formula & space group & system & method & remark & result \\
\hline
sodium tetrathiovanadate & P$\bar{4}$3m, cubic & point defect S$_\text{i}$ & ML-r²SCAN+rVV10 with HSE06 band edges & further charges may be stable & charge-state transition level (0/-) referenced to the VBM 2.56 eV \\
Zr & P63/mmc & dilute La solute & ML-r2SCAN & - & enthalpy of solution from the pure element 0.73 eV \\
Mo1 Nb2 O7 & P1, triclinic & - & ML-r²SCAN+U+rVV10 & - & ΔE$_{f}$ -2.63 eV atom⁻¹ \\
SnAu11S16 & P2/m & - & ML-HSE06 & - & predicted E$_{gap}$ 0.00 eV \\
GdSi2 on β-Ga2O3(001) & - & - & ML-r²SCAN with HSE06 band edges & this method failed a lab check; 4f levels left out & n-type Schottky barrier 0.02 eV \\
La3SbO3 & C2/m & Cl on O's site & ML-r²SCAN with HSE06 band edges & further charges may be stable & charge-state transition level (+/0) referenced to the VBM 0.52 eV \\
Cu1 F1 Y1 & P4/nmm, tetragonal & (110) surface plane & ML-r2SCAN & - & E$_{vac}$ − E$_{F}$ 2.69 eV \\
orthorhombic InSbS$_{3}$ (001)/hexagonal LiO (10$\bar{1}$0) heterostructure & - & - & ML-r²SCAN+rVV10 with HSE06 band edges & - & valence band offset E$_{v}$(InSbS$_{3}$) − E$_{v}$(LiO) -1.10 eV \\
La$_{x}$Bi$_{1-x}$GaO$_{3}$ (x = 0.5)/KTaO$_{3}$ heterojunction, pseudomorphic on Ba$_{0.5}$Pb$_{0.5}$HfO$_{3}$(001) & - & - & an ML model of a dielectric-dependent hybrid+SOC & this method failed a lab check & conduction band offset E$_{c}$(KTaO$_{3}$) − E$_{c}$(La$_{0.5}$Bi$_{0.5}$GaO$_{3}$) -0.71 eV \\
Cu1 Mg3 O12 Ti4 & R$\bar{3}$, rhombohedral & (01$\bar{1}$2) surface plane & ML-r2SCAN & - & surface energy 1.16 J m-2 \\
Se2 Zr9 & I4$_{1}$/amd, tetragonal & point defect V$_\text{Zr}^{×}$, Zr-rich limit & ML-r2SCAN & - & energy of formation 1.63 eV \\
Co6 Ge1 Si2 & Pmm2, orthorhombic & (001) surface plane & ML-RPBE & - & oxygen adsorption energy calculated with the RPBE functional 0.21 eV \\
Au1 Cu3 S1 Se1 & I2$_{1}$3, cubic & point defect V$_\text{Se}$, growth conditions giving the lowest defect formation energy & ML-r²SCAN with HSE06 band edges & further charges may be stable & midgap formation energy 1.51 eV \\
cubic SrZrO$_{3}$ (100) covered by cubic NiAl (110) & - & - & ML-r²SCAN+rVV10 & this method failed a lab check & ideal work of separation 1.43 J m-2 \\
boron aluminum oxide glass (B$_{0.5}$Al$_{0.5}$O$_{1.5}$) & - & - & ML-r²SCAN+rVV10 & a learned potential made the glass & E$_{form}$ -2.85 eV atom⁻¹ \\
Cs9 H2 I19 Sb4 & P6$_{3}$/mmc, hexagonal & - & ML-r²SCAN+rVV10 & - & predicted E$_{gap}$ 2.13 eV \\
Ni3B on O-terminated diamond(001) & - & - & ML-r²SCAN with HSE06 band edges & this method failed a lab check & n-type Schottky barrier 3.03 eV \\
Ru1 Sc6 & Cmcm, orthorhombic & (001) surface plane & ML-r2SCAN & - & E$_{vac}$ − E$_{F}$ 3.29 eV \\
Ba5 H4 S2 & R$\bar{3}$m, rhombohedral & - & ML-r2SCAN & - & ΔE$_{f}$ -1.19 eV atom⁻¹ \\
Hf1 Rh1 Zn11 & C2/m, monoclinic & (20$\bar{1}$) surface plane & ML-PBEsol & - & surface energy 1.37 J m-2 \\
AlAs$_{1-x}$P$_{x}$ (x = 0.125)/Al$_{x}$Ga$_{1-x}$As (x = 0.75) heterojunction, pseudomorphic on AlAs$_{0.9375}$P$_{0.0625}$(001) & - & - & ML-HSE06+SOC & this method failed a lab check & conduction band offset E$_{c}$(Al$_{0.75}$Ga$_{0.25}$As) − E$_{c}$(AlAs$_{0.875}$P$_{0.125}$) 0.19 eV \\
Pd (110)/MoSe$_{2}$ monolayer junction & - & - & ML-r²SCAN+rVV10 with HSE06 band edges & this method failed a lab check & n-type Schottky barrier 0.97 eV \\
Ba1 Sn3 Y1 & Cmcm, orthorhombic & - & ML-r2SCAN & - & intrinsic resistivity at 300 K 69 μΩ-cm \\
Hg1 Li2 Se2 Sn1 Te2 & C2, monoclinic & point defect As$_\text{Te}$, growth conditions giving the lowest defect formation energy & ML-r²SCAN+rVV10 with HSE06 band edges & further charges may be stable & midgap formation energy 0.96 eV \\
S-Sb-Si glass (26 at.% Sb and 5 at.% Si, balance S) & - & - & ML-r²SCAN+D3 & a learned potential made the glass & E$_{form}$ -0.20 eV atom⁻¹ \\
Hf3Rh2Ni3 & P-62m & - & ML-r2SCAN & - & K$_{0}$ 180 GPa \\
bcc vanadium & - & isolated Tl solute atom & ML-r2SCAN & - & enthalpy of solution from the pure element 0.84 eV \\
Ba1 N3 Nb2 Nd1 O3 & P1, triclinic & - & ML-HSE06 & 4f levels left out & predicted E$_{gap}$ 2.31 eV \\
Rb3LiTe2 & P-4m2 & - & ML-r²SCAN+rVV10 & - & m$_{h}$* 2.83 mₑ \\
Ir (100)/Bi$_{2}$Te$_{3}$ monolayer junction & - & - & ML-r²SCAN+rVV10 & - & work of separation without relaxation 2.86 J m-2 \\
Mg-La glass (49 at.% La, balance Mg) & - & - & ML-r2SCAN & a learned potential made the glass; the modulus is about 15% above a fully relaxed glass's & elastic modulus (E) 33.0 GPa \\
As1 Bi1 P1 Sb1 & Pnma, orthorhombic & - & ML-r2SCAN & - & predicted E$_{gap}$ 0.00 eV \\